Estimated by a model fitted to DFT

- monoclinic HfO2 (space group P21/c), Na on Hf's site next to interstitial C: ML-predicted HSE06 E_bind for n-type limit, EF = Ec (positive = bound) -1.22 eV